ML estimates for real and hypothetical materials.

With ML-r2SCAN+rVV10, we obtain for a CoSi<sub>2</sub>(111) contact to 1L PdSe<sub>2</sub> an unrelaxed work of adhesion of 2.07 J m-2.
Calculations on a Bi(0001) contact to 1L HfSe<sub>2</sub> with ML-r2SCAN+rVV10 yield an unrelaxed work of adhesion of 0.29 J m-2.
Calculations on a Pt<sub>3</sub>Sn(111) contact to 1L antimonene with ML-r2SCAN+rVV10 yield an unrelaxed work of adhesion of 1.66 J m-2.
Calculations on an In(101) contact to 1L HfSe<sub>2</sub> with ML-r2SCAN+rVV10 yield an unrelaxed work of adhesion of 0.48 J m-2.
With ML-r2SCAN+rVV10, we obtain for monolayer ZrSe2 on Cd(0001) an unrelaxed work of adhesion of 0.58 J m-2.
Calculations on an Ir(110) contact to 1L SnSe with ML-r2SCAN+rVV10 yield an unrelaxed work of adhesion of 3.77 J m-2.
With ML-r2SCAN+rVV10, we obtain for monolayer InSe on TaN(100) an unrelaxed work of adhesion of 2.59 J m-2.
Calculations on a Sn(100) contact to 1L Bi<sub>2</sub>Te<sub>3</sub> with ML-r2SCAN+rVV10 yield an unrelaxed work of adhesion of 0.40 J m-2.
Calculations on a RuAl(110) contact to 1L PdS<sub>2</sub> with ML-r2SCAN+rVV10 yield an unrelaxed work of adhesion of 2.84 J m-2.
With ML-r2SCAN+rVV10, we obtain for monolayer BiOI on PdBi2 an unrelaxed work of adhesion of 0.29 J m-2.
Calculations on a Pt<sub>3</sub>Sn(111) contact to 1L α-In<sub>2</sub>Se<sub>3</sub> (tetrahedral In down) with ML-r2SCAN+rVV10 yield an unrelaxed work of adhesion of 0.49 J m-2.
With ML-r2SCAN+rVV10, we obtain for a W(110) contact to 1L arsenene an unrelaxed work of adhesion of 2.21 J m-2.
Calculations on a WSi<sub>2</sub>(110) contact to 1L phosphorene with ML-r2SCAN+rVV10 yield an unrelaxed work of adhesion of 1.93 J m-2.
With ML-r2SCAN+rVV10, we obtain for monolayer PtTe2 on WSi2(110) an unrelaxed work of adhesion of 1.37 J m-2.
Calculations on an Ir(110) contact to 1L arsenene with ML-r2SCAN+rVV10 yield an unrelaxed work of adhesion of 3.41 J m-2.
With ML-r2SCAN+rVV10, we obtain for monolayer α-In2Se3 (tetrahedral In down) on IrO2(110) an unrelaxed work of adhesion of 1.08 J m-2.
Calculations on monolayer Sb2Te3 on TiTe2 with ML-r2SCAN+rVV10 yield an unrelaxed work of adhesion of 0.26 J m-2.
With ML-r2SCAN+rVV10, we obtain for a CoSi<sub>2</sub>(111) contact to 1L HfS<sub>2</sub> an unrelaxed work of adhesion of 0.40 J m-2.
Calculations on an Ag(100) contact to 1L InSe with ML-r2SCAN+rVV10 yield an unrelaxed work of adhesion of 0.60 J m-2.
With ML-r2SCAN+rVV10, we obtain for monolayer MoS2 on NiTe2 an unrelaxed work of adhesion of 0.30 J m-2.
With ML-r2SCAN+rVV10, we obtain for an Ir(111) contact to 1L ZrSe<sub>2</sub> an unrelaxed work of adhesion of 1.40 J m-2.
With ML-r2SCAN+rVV10, we obtain for a Rh(110) contact to 1L MoTe<sub>2</sub> an unrelaxed work of adhesion of 1.76 J m-2.
With ML-r2SCAN+rVV10, we obtain for monolayer WSi2N4 on PtTe2 an unrelaxed work of adhesion of 0.28 J m-2.
Calculations on an In(101) contact to 1L phosphorene with ML-r2SCAN+rVV10 yield an unrelaxed work of adhesion of 0.51 J m-2.